ML estimates for possibly hypothetical materials (not simulated directly):

| formula | symmetry | theory | n (E ∥ c, λ = 589 nm) |
|---|---|---|---|
| monoclinic Na3V3O8 | C2/m | ML-r2SCAN+U shifted to the HSE06 gap | 2.02 |
| Sr2MgWO6 | I4/m | ML-r2SCAN shifted to the HSE06 gap | 2.08 |
| tetragonal Na2LiPSe4 | I-4 | ML-r2SCAN+rVV10 shifted to the HSE06 gap | 2.32 |
| orthorhombic RbGdNiO3 | Cmcm | ML-r2SCAN+U shifted to the HSE06 gap | 1.92 |
| RbCr3S3 | P63/m | ML-r2SCAN shifted to the HSE06 gap | 3.03 |
| orthorhombic CsHgBF6 | Imma | ML-r2SCAN shifted to the HSE06 gap | 1.48 |
| orthorhombic Ca7Hg2Sb3As2P | Cmcm | ML-r2SCAN+rVV10 shifted to the HSE06 gap | 4.21 |
| triclinic CaMn4O8 | P-1 | ML-r2SCAN+U shifted to the HSE06 gap | 2.08 |
| TlSmW2O8 | C2/m | ML-r2SCAN shifted to the HSE06 gap | 2.18 |
| rhombohedral Bi25FeO39 | R3 | ML-r2SCAN+U shifted to the HSE06 gap | 2.46 |
| K2Na4BiPCl6F6 | R3 | ML-r2SCAN shifted to the HSE06 gap | 1.69 |
| hexagonal GdClIF | P6_3mc | ML-r2SCAN+rVV10 shifted to the HSE06 gap | 1.92 |
| monoclinic Ag3Sb3SnS8 | P2_1 | ML-r2SCAN shifted to the HSE06 gap + spin-orbit coupling | 3.49 |
| orthorhombic BaY2ZnO5 | Pnma | ML-r2SCAN shifted to the HSE06 gap | 2.01 |
| triclinic Ca8Cd4Ru3Se18 | P-1 | ML-r2SCAN shifted to the HSE06 gap | 2.95 |
| rhombohedral LiNd2TaS6 | R-3 | ML-r2SCAN shifted to the HSE06 gap | 3.42 |
| orthorhombic CaMg(TeO3)Cl2 | Pnma | ML-r2SCAN shifted to the HSE06 gap | 1.81 |
| orthorhombic Ba7Y16Ni8O40 | Immm | ML-r2SCAN+U shifted to the HSE06 gap | 2.11 |
| monoclinic AgIrF5 | C2/c | ML-r2SCAN shifted to the HSE06 gap | 2.02 |
| RbLa(SO4)2 | R-3 | ML-r2SCAN shifted to the HSE06 gap | 1.60 |
| hexagonal LaBr3 | P6_3/m | ML-r2SCAN+rVV10 shifted to the HSE06 gap | 2.09 |
| orthorhombic SrIrF5 | Immm | ML-r2SCAN shifted to the HSE06 gap | 1.56 |
| CaCoMoO5 | P-421m | ML-r2SCAN+rVV10 shifted to the HSE06 gap | 2.10 |
| orthorhombic Sr2ZnO3 | Immm | ML-r2SCAN shifted to the HSE06 gap | 1.98 |
| hexagonal K3As3O6(BO3)2 | P-62m | ML-r2SCAN shifted to the HSE06 gap | 1.60 |
| orthorhombic KTlF2 | Pmc2_1 | ML-r2SCAN shifted to the HSE06 gap | 1.82 |
| orthorhombic KLi3Y2S5 | Cmcm | ML-r2SCAN shifted to the HSE06 gap | 2.24 |
| CsSrScBr6 | Pna21 | ML-r2SCAN+rVV10 shifted to the HSE06 gap | 1.81 |
| defect chalcopyrite ZnIn2Se4 | - | ML-r2SCAN shifted to the HSE06 gap | 2.90 |
| BiYF6 | R-3 | ML-r2SCAN shifted to the HSE06 gap | 1.56 |
| zircon TbVO4 | - | ML-r2SCAN shifted to the HSE06 gap | 2.21 |
| YAgSnTe3 | Pnma | ML-r2SCAN+rVV10 shifted to the HSE06 gap | 4.93 |